orthorhombic GaKLa₂Se₅ (space group Cmc2₁, no. 36)
functional: ML-r2SCAN+rVV10
mean electron mass: 0.38 electron masses

Nb (space group P63/mmc), dilute Ag solute
functional: ML-DFT-r2SCAN
heat of solution from its element: 0.68 eV

amorphous Hf54Ti33Ni13 oxide
functional: ML-r2SCAN with HSE06's shift
remark: a learned potential made the glass; this method failed a lab check
predicted Tauc gap: 4.20 eV

Imma Zn₂SnO₄(001) [spinel (100)]/Ia3̄ Gd₂O₃(110) heterostructure
functional: ML-r2SCAN+rVV10 with HSE06 band edges
remark: 4f levels left out
valence offset (film less substrate): 0.32 eV

monoclinic C₄H₁₈B₁₂ (space group C2/c, no. 15)
functional: ML-r2SCAN+rVV10
hole mass: 7.8 m_e

GeS monolayer/RuO₂(110)
functional: ML-r2SCAN+rVV10
unrelaxed work of separation: 2.06 J/m²

triclinic GaIn₃O₄PtSc₄ (space group P1, no. 1)
functional: ML-DFT-r2SCAN
energy of formation: -2.21 eV per atom

amorphous In82Si12Ge6 oxide
functional: ML-DFT-r2SCAN
remark: a learned potential made the glass
static dielectric constant: 14.3